Estimates for ideal, clean interfaces

Crystal, Functional, Remark, Work of separation W_sep [J m⁻²]
I41md NbAs(001) on Fm-3m MgO(100), surrogate r2SCAN+rVV10, this method failed a lab check: work of separation, 1.1
film of LiPd(10-10) [P-6m2] on Y₂BiO₂(001) [I4/mmm], surrogate r2SCAN+rVV10, -, 2.77
P42/m PdS(001) on P42/mnm NiF2(100), surrogate r2SCAN+rVV10, -, 0.48
film of PbTiO₃(100) [P4mm] on BaS(100) [Fm-3m], surrogate r2SCAN+rVV10, -, 0.8
film of YGe₃(010) [Cmcm] on CdS(110) [F-43m], surrogate r2SCAN+rVV10, this method failed a lab check: work of separation, 1.43
film of BaSnO₃(100) [Pm-3m] on Ag₂O(100) [Pn-3m], surrogate r2SCAN+rVV10, -, 1.86
Mo(110) in contact with TiSi₂(001) (C54 structure), surrogate r2SCAN+rVV10, "this method has passed no lab check, and failed one on pairs that react", 4.49
film of Fe₃Al₂Si₄(001) [Cmcm] on V₃Si(100) [Pm-3n], surrogate r2SCAN+rVV10, -, 4.54
film of YB₁₂(110) [Fm-3m] on Ag₂O(110) [Pn-3m], surrogate r2SCAN+rVV10, this method failed a lab check: work of separation, 2.52
film of Ag(111) [Fm-3m] on Pd₂B(110) [Pnnm], surrogate r2SCAN+rVV10, -, 2.15
film of Cr₃Si(110) [Pm-3n] on AgGaTe₂(110) [I-42d], surrogate r2SCAN+rVV10, this method failed a lab check: work of separation, 3.19
film of Au(110) [Fm-3m] on LaMg₂(111) [Fd-3m], surrogate r2SCAN+rVV10, -, 3.32